These calculated values have been blurred a little, so none is exact

According to approximate HSE06, the Ta-N pair (Ta_{Hf}–Nᵢ) in m-hafnia (remark: Ta_Hf–N_i(-2) can rearrange into a lower defect; Ta_Hf–N_i can rearrange into a lower defect; N_i(-3) can rearrange into a lower defect; the host may rearrange around N_i(-3); N_i can rearrange into a lower defect) has an association energy (Ta_{Hf} (q = +1) + Nᵢ (q = -3) → (Ta_{Hf}-Nᵢ) (q = -2), energy released on pairing) of 1.43 eV. According to approximate HSE06, the Ga-N pair (Ga_{Si}–N_{Si}) in diamond cubic silicon in Fd3̄m, cubic has an association energy (Fermi energy at the valence band edge, energy released on pairing) of 0.74 eV. At the approximate HSE06 level, the N-Sr pair (N_{O}–Sr_{Hf}) in ordered Hf₀.₅Zr₀.₅O₂ in Pc, monoclinic (an ordered alloy) shows an association energy (N_{O} (q = -1) + Sr_{Hf} (q = -2) → (N_{O}-Sr_{Hf}) (q = -3), energy released on pairing) of -0.26 eV. According to approximate HSE06, Se on S's site next to Ta on Mo's site in 2H-MoS2 in P63/mmc has an association energy (neutral defects, energy released on pairing) of -0.35 eV.